Surrogate-model predictions

compound & symmetry & system & method & remark & result \\
\hline
baddeleyite (ZrO$_2$) & - & S dopant on an O site neighboring a Fe dopant on a Zr site & ML-HSE06 & shallow levels aren't counted & transition level above valence band (-1/-2) 3.36 eV \\
β-Ga$_2$O$_3$ & - & O self-interstitial neighboring a Zn dopant on a Ga site & ML-estimated HSE06 & shallow levels aren't counted & transition level above valence band (-1/-3) 3.7 eV \\
ordered Hf$_{0.5}$Zr$_{0.5}$O$_2$ & No. 7 & Li in an interstitial position neighboring a Cd dopant on a Hf site, an ordered alloy & estimated HSE06 & shallow levels aren't counted & transition level above valence band (0/-1) 0.9 eV \\
monoclinic HfO$_2$ & No. 14 & C in an interstitial position neighboring a Li dopant on a Hf site & ML-estimated HSE06 & shallow levels aren't counted & transition level above valence band (+3/+1) 0.79 eV \\
wurtzite AlN & P63mc & As on N's site next to Ti on Al's site & ML-HSE06 & shallow levels aren't counted & transition level above valence band (+4/+3) 0.03 eV \\
ceria (CeO2) & Fm-3m & Ce on O's site next to F on O's site & estimated HSE06 & shallow levels aren't counted & transition level above valence band (+6/+4) 2.14 eV \\
alpha-Al$_2$O$_3$ & No. 167 & Ta dopant on an Al site neighboring a Be dopant on an Al site & estimated HSE06 & shallow levels aren't counted & transition level above valence band (-2/-3) 7.83 eV \\
hexagonal La$_2$O$_3$ & No. 164 & Sr dopant on a La site neighboring a Be dopant on a La site & surrogate HSE06 & shallow levels aren't counted & transition level above valence band (0/-2) 1.28 eV \\
4H-SiC & P63mc & Cl on Si's site next to F on C's site & ML-estimated HSE06 & shallow levels aren't counted & transition level above valence band (0/-1) 2.63 eV \\
Si-I & - & Cl in an interstitial position neighboring substitutional Au & ML-predicted HSE06 & shallow levels aren't counted & transition level above valence band (0/-1) 0.88 eV \\
Ga1 In1 O4 Zn1 & No. 10 & Ga self-interstitial neighboring Co in an interstitial position, an ordered alloy & ML-HSE06 & shallow levels aren't counted & transition level above valence band (+4/+2) 2.03 eV \\